Machine-learning estimates, not calculations

Pb(111)/N-terminated MoN(11−20); surrogate r2SCAN+rVV10 (remark: this method has passed no lab check, and failed one on pairs that react); work of separation: 0.8 J/m²
orthorhombic Y3TaO7(010) with a cubic SmRh(100) overlayer; surrogate r2SCAN+rVV10 (remark: this method failed a lab check: work of separation); work of separation: 1.8 J/m²
Cmcm ScGe2(021) on Fm-3m Ag(111); surrogate r2SCAN+rVV10; work of separation: 1.9 J/m²
R-3m Y2C(0001) on I4/mmm NbPd3(112); surrogate r2SCAN+rVV10; work of separation: 3.2 J/m²
Ti(0001)/W5Si3(101); surrogate r2SCAN+rVV10 (remark: this method has passed no lab check, and failed one on pairs that react); work of separation: 4.9 J/m²
Fd-3m SrPd2(110) on P-6m2 WC(10-11); surrogate r2SCAN+rVV10; work of separation: 3.4 J/m²
tetragonal Zr2Ni(110) with a hexagonal NbB2(0001) overlayer; surrogate r2SCAN+rVV10; work of separation: 6.3 J/m²
orthorhombic Bi2TeO5(100) with a TiO2(112) (I41/amd) overlayer; surrogate r2SCAN+rVV10; work of separation: 0.5 J/m²
rhombohedral CuRhO2(10-14) with a tetragonal Nb4N5(100) overlayer; surrogate r2SCAN+rVV10 (remark: this method failed a lab check: work of separation); work of separation: 3.5 J/m²
Pm-3m VRh3(100) on P4/mmm MnPd(110); surrogate r2SCAN+rVV10; work of separation: 4.2 J/m²
Fd-3m MgSc2S4(110) on Fm-3m PbS(110); surrogate r2SCAN+rVV10; work of separation: 0.6 J/m²
cubic K2PtCl6(100) with a cubic RbBr(100) overlayer; surrogate r2SCAN+rVV10; work of separation: 0.2 J/m²
cubic CoSi(100) with a tetragonal V8N(100) overlayer; surrogate r2SCAN+rVV10; work of separation: 4.9 J/m²
rhombohedral Ni3S2(01-12) with a tetragonal Pt3Ge(101) overlayer; surrogate r2SCAN+rVV10; work of separation: 2.8 J/m²
tetragonal In(110) with a tetragonal Ta2Ni(101) overlayer; surrogate r2SCAN+rVV10; work of separation: 3.3 J/m²
tetragonal Sn(101) with a hexagonal WN(0001) overlayer; surrogate r2SCAN+rVV10; work of separation: 3.3 J/m²
monoclinic BiSe2(100) with a cubic Na2Se(110) overlayer; surrogate r2SCAN+rVV10; work of separation: 0.6 J/m²
Pmmn Cu3Al(100) on Fm-3m Al(110); surrogate r2SCAN+rVV10; work of separation: 2.4 J/m²
cubic SiGe(110) with a rhombohedral AgScO2(01-12) overlayer; surrogate r2SCAN+rVV10; work of separation: 1.5 J/m²
orthorhombic LiC(011) with a cubic HfW2(111) overlayer; surrogate r2SCAN+rVV10 (remark: this method failed a lab check: work of separation); work of separation: 2.3 J/m²
orthorhombic Cs2Se3(110) with a cubic Al(111) overlayer; surrogate r2SCAN+rVV10 (remark: this method failed a lab check: work of separation); work of separation: 0.7 J/m²
tetragonal Ba3SiO5(112) with an orthorhombic CuTe(001) overlayer; surrogate r2SCAN+rVV10 (remark: this method failed a lab check: work of separation); work of separation: 0.3 J/m²
monoclinic LaTaO4(001) with a rhombohedral BiAlO3(11-20) overlayer; surrogate r2SCAN+rVV10; work of separation: 1.9 J/m²
P-3m1 Ni2In3(01-11) on R-3m Bi2Te2Se(0001); surrogate r2SCAN+rVV10 (remark: this method failed a lab check: work of separation); work of separation: 0.6 J/m²